Estimated by a model fitted to DFT

compound; method; remark; work of separation W_sep [J/m²]
Fm-3m TiN(100) on Fm-3m Ca(111); ML-r²SCAN+rVV10; -; 1.06
FePt(001) on a Hf2Te(001) substrate; ML-r²SCAN+rVV10; -; 2.26
Pnma Ni2Ge(100) on P63/m Nb3S4(10-10); ML-r²SCAN+rVV10; -; 1.85
ScGe2(001) on a CuBSe2(101) substrate; ML-r²SCAN+rVV10; this method failed a lab check: work of separation; 1.41
NbRu(110) on a LuS(100) substrate; ML-r²SCAN+rVV10; -; 2.44
ScPd3(110) on an InSb(100) substrate; ML-r²SCAN+rVV10; this method failed a lab check: work of separation; 2.36
HfH2(112) on a BaS3(001) substrate; ML-r²SCAN+rVV10; this method failed a lab check: work of separation; 2.37
Pd(100) on a LaCd(100) substrate; ML-r²SCAN+rVV10; -; 4.46
P6/mmm YCu5(10-10) on I-42d ZnGeP2(110); ML-r²SCAN+rVV10; this method failed a lab check: work of separation; 2.33
Zn(0001) coating on LaB6(111); ML-r²SCAN+rVV10; this method has passed no lab check, and failed one on pairs that react; 1.14
CoAl(110) coating on α-silicon nitride-type Si3N4(10−10); ML-r²SCAN+rVV10; this method failed its lab check; 2.56
MoSi2(110) on a Pd3Te2(110) substrate; ML-r²SCAN+rVV10; -; 2.59
P4/mmm MnIr(112) on P4/nmm BiOCl(001); ML-r²SCAN+rVV10; this method failed a lab check: work of separation; 0.71
Pt(001) coating on Nb-terminated NbB2(0001); ML-r²SCAN+rVV10; this method has passed no lab check, and failed one on pairs that react; 6.86
NbSe2(0001) on a TaAs(101) substrate; ML-r²SCAN+rVV10; -; 0.85
P4/mmm MnGa(001) on P42/mnm GeO2(100); ML-r²SCAN+rVV10; this method failed a lab check: work of separation; 2.87